Surrogate-model predictions

At the ML-HSE06 level, B in place of one Ge atom next to Mo on the Ge site in rutile GeO2 (remark: shallow levels aren't counted) shows a location of ε(0/-1) above the valence band edge of 3.38 eV. At the ML-estimated HSE06 level, the first-neighbour pair formed by the Hf-on-Sr substitution and the Ge-on-Sr substitution in tetragonal SrTiO3 (I4/mcm) shows a pair binding energy (Ge_Sr(+2) + Hf_Sr(+2) → Ge_Sr–Hf_Sr(+4)) of 0.22 eV. At the ML-HSE06 level, the F interstitial as a nearest neighbour of a single Sr atom replacing C in 4H-SiC shows a stabilization energy of the pair in Sr_C(-2) + F_i(-1) → Sr_C–F_i(-3) of 0.09 eV. At the estimated HSE06 level, F on O's site next to interstitial Cu in Hf0.5Zr0.5O2 in hafnia's polar orthorhombic form, with Hf and Zr in alternate (001) planes (remark: shallow levels aren't counted) shows a ε(+3/+2) − E_V of 2.11 eV. At the ML-HSE06 level, a complex of nitrogen in place of one oxygen atom and a hafnium vacancy in monoclinic HfO2 (P21/c) shows a binding energy (positive if they attract) (N_O(+3) + v_Hf(0) → N_O–v_Hf(+3)) of 5.97 eV. According to ML-estimated r2SCAN meta-GGA, interstitial vanadium diffusion in ordered crystalline ZnGaInO4 (P2/m, no. 10) (q = +2) has a migration barrier of 1.12 eV. According to surrogate HSE06, a nearest-neighbor pair of S replacing a P atom and In replacing a Ga atom in cubic GaP has an association energy for In_Ga(0) + S_P(+1) → In_Ga–S_P(+1) of 0.1 eV. At the estimated HSE06 level, Hf substituting for Ca next to interstitial Li in cubic CaF2 (remark: shallow levels aren't counted) shows a ε(0/-1) referenced to the valence band edge of 9.13 eV. According to estimated r2SCAN, vacancy-assisted C on O sites (with V_O) in charge state -2 in Sc2O3 (bixbyite) has an energy barrier for diffusion (excluding formation) of 2.96 eV. According to ML-predicted r2SCAN, Sn migration by the interstitial mechanism in ZrO2 (P42/nmc) (tetragonal, charge +2) has a migration barrier of 1.78 eV. According to ML-estimated HSE06, the C_Ga-O_i pair in beta-Ga2O3 (C2/m) has a binding energy (positive if they attract) (Fermi level at the conduction band's bottom) of 2.39 eV. According to ML-predicted r2SCAN, the +1 state of F in interstitial configuration in Si2N2O (Cmc21) (orthorhombic) has a long-range migration barrier of 1.2 eV. According to ML-HSE06, the 1NN complex of a single Y atom replacing Cu with Ga on the O sublattice in cuprite Cu2O has a complex binding energy, Ga_O(-1) + Y_Cu(0) → Ga_O–Y_Cu(-1) of 0.73 eV. According to surrogate HSE06, Zr at a site normally held by Zn and N on the O sublattice side by side in wurtzite ZnO (P63mc) has a binding energy (positive if they attract) (between neutral defects) of 2.61 eV. According to ML-estimated HSE06, a nearest-neighbor pair of Te at a Zn site and Sc replacing a Zn atom in zinc-blende ZnTe (remark: shallow levels aren't counted) has a CBM-referenced depth of ε(0/-1) of 0.09 eV. According to ML-HSE06, a complex of an aluminum atom occupying a silicon site and molybdenum replacing a hafnium atom in hafnon, HfSiO4 (remark: shallow levels aren't counted) has a 0/-1 level, VBM-referenced of 3.65 eV.